Output of a DFT surrogate:

## LaSn2Ta2 (C222_1), (010) face
ML-r2SCAN results
surface energy σ: 1.26 J/m²

## P22Ir2Ru3Rh3 (P-1), (1-10) face
ML-r2SCAN results
surface energy σ: 1.41 J/m²

## ThGa (P4/nmm), (102) face
ML-PBEsol results
surface energy σ: 1.25 J/m²

## GaAlAs2O8 (Cm), (010) surface
ML-r²SCAN+rVV10 results
surface energy σ: 1.16 J/m²

## Ti4Al3Si (Pmma), (311) face
ML-r2SCAN results
surface energy σ: 1.82 J/m²

## CaLa3Pt8 (R3m), (10-11) surface
ML-r2SCAN results
surface energy σ: 1.40 J/m²

## P3Mn2SbS8 (Cm), (31-1) face
ML-r²SCAN+rVV10 results
surface energy σ: 0.35 J/m²

## BaIn2Te4 (Cccm), (010) face
ML-r2SCAN results
surface energy σ: 0.30 J/m²